Pd-doped Al at 450 K
functional: ML-DFT-r2SCAN
grain-boundary segregation free energy ΔG_seg: -0.39 eV

As-doped W at 650 K
functional: ML-DFT-r2SCAN
grain-boundary segregation free energy ΔG_seg: -1.86 eV

As in Ru at 650 K
functional: ML-DFT-r2SCAN
grain-boundary segregation free energy ΔG_seg: -0.95 eV

Mn-doped Ir at 550 K
functional: ML-DFT-r2SCAN
grain-boundary segregation free energy ΔG_seg: -0.16 eV

Tl in Ag at 550 K
functional: ML-DFT-r2SCAN
grain-boundary segregation free energy ΔG_seg: -0.25 eV

Sn-doped Cu at 800 K
functional: ML-DFT-r2SCAN
grain-boundary segregation free energy ΔG_seg: -0.60 eV

Te-doped hcp-Co at 700 K
functional: ML-DFT-r2SCAN
grain-boundary segregation free energy ΔG_seg: -0.76 eV

Sr-doped Ru at 450 K
functional: ML-DFT-r2SCAN
grain-boundary segregation free energy ΔG_seg: -1.69 eV